triclinic Ca4P6O19 [#2], calculated at 300 K by ML-DFT (r2SCAN) => lattice thermal conductivity κ_pure of isotopically pure material 1.19 W/(m K)
monoclinic YS2 [#12], calculated at 300 K by ML-DFT (r2SCAN) => lattice thermal conductivity κ_pure of isotopically pure material 8.0 W/(m K)
monoclinic Ba3LaInRe4P14 [#4], temperature: 300 by ML-DFT (r2SCAN) => lattice contribution to the thermal conductivity at 300 K (directional average, single isotope per element, r2SCAN + BTE) 2.21 W/(m K)
monoclinic MgSn2S4 [#12], calculated at 300 K by ML-r2SCAN+rVV10 => lattice thermal conductivity κ_pure of isotopically pure material 1.80 W/(m K)
rhombohedral CaCu(SO4)2 [#148], calculated at 300 K by ML-DFT (r2SCAN) => lattice thermal conductivity κ_pure of isotopically pure material 1.83 W/(m K)
orthorhombic ScWO4 [#65], calculated at 300 K by ML-r2SCAN+U => lattice thermal conductivity κ_pure of isotopically pure material 20.6 W/(m K)
orthorhombic ZnAlPTe [#29], temperature: 300 by ML-r2SCAN+rVV10 => lattice contribution to the thermal conductivity at 300 K (directional average, single isotope per element, r2SCAN + BTE) 14.0 W/(m K)
cubic K2NaTlF6 [#225], calculated at 300 K by ML-DFT (r2SCAN) => lattice thermal conductivity κ_pure of isotopically pure material 0.86 W/(m K)
NaSc5Te8 [F-43m], at 300 K by ML-r2SCAN+rVV10 => lattice thermal conductivity κ_pure of isotopically pure material 1.61 W/(m K)
orthorhombic KSrB3O6 [#20], temperature: 300 by ML-DFT (r2SCAN) => lattice contribution to the thermal conductivity at 300 K (directional average, single isotope per element, r2SCAN + BTE) 1.24 W/(m K)
rhombohedral Ba16CeBi9Sb2 [#166], calculated at 300 K by ML-r2SCAN+rVV10 => lattice thermal conductivity κ_pure of isotopically pure material 0.73 W/(m K)
Zn3BeTe4 [P-43m], at 300 K by ML-r2SCAN+rVV10 => lattice thermal conductivity κ_pure of isotopically pure material 17.1 W/(m K)
ZnRuO4 [P21/c], at 300 K by ML-DFT (r2SCAN) => lattice thermal conductivity κ_pure of isotopically pure material 5.5 W/(m K)
rhombohedral Mg14Mn2Fe8Sb7O47 [#166], calculated at 300 K by ML-r2SCAN+U => lattice thermal conductivity κ_pure of isotopically pure material 9.4 W/(m K)
tetragonal BaPbTi2O6 [#107], calculated at 300 K by ML-DFT (r2SCAN) => lattice thermal conductivity κ_pure of isotopically pure material 2.85 W/(m K)
orthorhombic Be2CdS3 [#44], temperature: 300 by ML-DFT (r2SCAN) => lattice contribution to the thermal conductivity at 300 K (directional average, single isotope per element, r2SCAN + BTE) 14.5 W/(m K)
tetragonal MgZrMn2V2O10 [#115], calculated at 300 K by ML-r2SCAN+U => lattice thermal conductivity κ_pure of isotopically pure material 3.2 W/(m K)
triclinic Ag2ZnSnTeS3 [#1], temperature: 300 by ML-DFT (r2SCAN) => lattice contribution to the thermal conductivity at 300 K (directional average, single isotope per element, r2SCAN + BTE) 0.73 W/(m K)
NiPdPt2O6 [Cmmm], at 300 K by ML-r2SCAN+U => lattice thermal conductivity κ_pure of isotopically pure material 41 W/(m K)
CuNiF6 [P21/c], at 300 K by ML-r2SCAN+U => lattice thermal conductivity κ_pure of isotopically pure material 8.7 W/(m K)
tetragonal FeVSiO5 [#91], calculated at 300 K by ML-r2SCAN+U => lattice thermal conductivity κ_pure of isotopically pure material 10.7 W/(m K)
cubic Lu2La2C3 [#199], temperature: 300 by ML-DFT (r2SCAN) => lattice contribution to the thermal conductivity at 300 K (directional average, single isotope per element, r2SCAN + BTE) 2.00 W/(m K)
triclinic InCr2O6 [#2], calculated at 300 K by ML-r2SCAN+U => lattice thermal conductivity κ_pure of isotopically pure material 6.3 W/(m K)
tetragonal NaInTe2 [#140] by ML-r2SCAN+rVV10 => lattice contribution to the thermal conductivity at 300 K (directional average, single isotope per element, r2SCAN + BTE) 0.86 W/(m K)